Output of a DFT surrogate for real and hypothetical materials.

* non-crystalline Si0.89B0.11OxNy (N/(N+O) = 0.5): ML-r²SCAN+rVV10 (remark: a learned potential made the glass) density 2.63 g/cm³
* amorphous Zr45Hf38Al17 oxide: ML-r²SCAN+rVV10 (remark: a learned potential made the glass) density 6.79 g/cm³
* non-crystalline Al0.67La0.24Si0.09O1.545: ML-r²SCAN+rVV10 (remark: a learned potential made the glass) density 4.02 g/cm³
* non-crystalline W0.85Zn0.15O2.7: ML-r²SCAN+rVV10 (remark: a learned potential made the glass) density 5.47 g/cm³
* non-crystalline Ta0.76Ga0.24O2.26: ML-r²SCAN+rVV10 (remark: a learned potential made the glass) density 7.00 g/cm³
* non-crystalline Ca53Se28Te19: ML-r²SCAN+rVV10 (remark: a learned potential made the glass) density 3.69 g/cm³
* non-crystalline Si0.8Al0.2OxNy (N/(N+O) = 0.77): ML-r²SCAN+rVV10 (remark: a learned potential made the glass) density 2.98 g/cm³
* non-crystalline Ag41As11Ge6Se42: ML-r²SCAN+rVV10 (remark: a learned potential made the glass) density 6.57 g/cm³
* amorphous Y95Zr5 oxynitride with 12% N: ML-r²SCAN+rVV10 (remark: a learned potential made the glass) density 5.07 g/cm³
* a-B14Co76Fe10: ML-r²SCAN (remark: a learned potential made the glass) density 8.41 g/cm³
* non-crystalline Te0.38Ta0.34La0.18W0.1O2.18: ML-r²SCAN+rVV10 (remark: a learned potential made the glass) density 6.43 g/cm³
* amorphous Sn9Ag91: ML-r²SCAN+rVV10 (remark: a learned potential made the glass) density 8.49 g/cm³
* non-crystalline Y0.9Ge0.1OxNy (N/(N+O) = 0.34): ML-r²SCAN+rVV10 (remark: a learned potential made the glass) density 5.07 g/cm³
* amorphous Zn84Ba16 oxynitride with 85% N: ML-r²SCAN+rVV10 (remark: a learned potential made the glass) density 5.53 g/cm³
* amorphous Si19Se6As12Te63: ML-r²SCAN+rVV10 (remark: a learned potential made the glass) density 4.77 g/cm³
* non-crystalline Ge0.81Ga0.19O1.905: ML-r²SCAN+rVV10 (remark: a learned potential made the glass) density 3.84 g/cm³